Estimates for ideal, clean interfaces

Calculations on the Ti$_{5}$Si$_{4}$ (001)/AuSn (10$\bar{1}$1) interface with ML-predicted r²SCAN+rVV10 yield a work of separation of 2.79 J/m².

With ML-predicted r²SCAN+rVV10, we obtain for the Ti$_{5}$Te$_{4}$ (110)/Ba$_{3}$P$_{2}$O$_{8}$ (0001) interface (remark: this method failed a lab check: work of separation) a work of separation of 0.27 J/m².

With ML-predicted r²SCAN+rVV10, we obtain for the FeGa$_{3}$ (101)/BaF$_{2}$ (110) interface a work of separation of 0.66 J/m².

With ML-predicted r²SCAN+rVV10, we obtain for the NiSb (10$\bar{1}$0)/Pt$_{2}$B (10$\bar{1}$0) interface a work of separation of 1.9 J/m².

With ML-predicted r²SCAN+rVV10, we obtain for the TmIn$_{3}$ (110)/Ti (0001) interface a work of separation of 2.92 J/m².

Calculations on the Er$_{2}$O$_{2}$Se (01$\bar{1}$1)/MgNb$_{2}$O$_{6}$ (100) interface with ML-predicted r²SCAN+rVV10 yield a work of separation of 0.86 J/m².

Calculations on the ZrTe (11$\bar{2}$0)/Cu (100) interface with ML-predicted r²SCAN+rVV10 yield a work of separation of 2.06 J/m².

With ML-predicted r²SCAN+rVV10, we obtain for the LaNi$_{2}$ (110)/ScTaO$_{4}$ (110) interface (remark: this method failed a lab check: work of separation) a work of separation of 1.8 J/m².

Calculations on the Sn (100)/BaZnO$_{2}$ (01$\bar{1}$2) interface with ML-predicted r²SCAN+rVV10 (remark: this method failed a lab check: work of separation) yield a work of separation of 0.96 J/m².

Calculations on the MnGa (001)/CdCl$_{2}$ (0001) interface with ML-predicted r²SCAN+rVV10 (remark: this method failed a lab check: work of separation) yield a work of separation of 0.49 J/m².

With ML-predicted r²SCAN+rVV10, we obtain for the SrMg (110)/Ba$_{3}$Nb$_{2}$O$_{8}$ (0001) interface (remark: this method failed a lab check: work of separation) a work of separation of 0.61 J/m².

Calculations on the CdTe (100)/Sr$_{4}$As$_{2}$O (001) interface with ML-predicted r²SCAN+rVV10 yield a work of separation of 0.79 J/m².

Calculations on the PtSb (10$\bar{1}$0)/KCuO$_{2}$ (110) interface with ML-predicted r²SCAN+rVV10 (remark: this method failed a lab check: work of separation) yield a work of separation of 0.48 J/m².

Calculations on the TiSi$_{2}$ (010) [Fddd]/ScAl$_{3}$ (111) interface with ML-predicted r²SCAN+rVV10 yield a work of separation of 2.64 J/m².

With ML-predicted r²SCAN+rVV10, we obtain for Au(001) on HfSi(111) (FeB structure) (remark: this method has passed no lab check, and failed one on pairs that react) a work of separation of 2.95 J/m².

Calculations on the Ag$_{3}$PS$_{4}$ (100)/BaB$_{2}$Se$_{6}$ (001) interface with ML-predicted r²SCAN+rVV10 yield a work of separation of 0.35 J/m².